Estimates, from a fitted model

# ML-estimated fusion temperature [K]; ML-estimated Young's modulus [GPa]; ML-estimated Vickers hardness H_V [gigapascals]; ML-estimated heat of formation [eV/atom]; ML-estimated thermal conductivity κ [W/(m K)]
LaCu 972 39.8 1.23 -0.15 20.1
N4H10 277 18.6 1.03 -0.21 3.32
ErSi5Ni3Pd2 1519 196 8.1 -0.65 21.7
Sc3CuBr11 732 20.3 1.15 -1.66 1.01
NiGeO3 1886 249 9.3 -1.72 9.7
Cs3SmCl6 1111 18.3 0.60 -2.46 0.62
Al2CoF8 1150 120 5.6 -3.40 3.70
Sm3GaI10Cl6 696 18.4 1.02 -1.45 0.487
Bi2V3SSe 1269 84 2.70 -0.54 1.53
BiH5 277 19.1 1.00 0.27 2.44
FI 352 18.9 1.11 -0.87 1.21
K3LaCl6 939 20.8 0.56 -2.43 1.04
RuPt2 2080 343 1.32 0.01 86
TeAsPd (P2_13) 1020 105 5.1 -0.36 16.1
pyrochlore Tb2Zr2O7 2512 230 12.6 -3.84 1.94
Sr(BrO3)2 776 41.7 1.94 -0.82 1.63
LuAl 1529 100 4.49 -0.45 17.0
Na2LaCl5 866 30.7 0.74 -2.44 1.15
Y4SbOs 1680 97 4.24 -0.65 1.44
As2Hf3 2398 177 6.7 -1.02 4.29
MgSnP2 1190 74 4.84 -0.42 7.8
Rb3Sb2Te2I5 723 18.4 0.51 -0.86 0.357
Nd4O3Br6 1306 53 1.92 -2.96 1.60
Eu3GeTe 1576 56 2.09 -1.25 1.01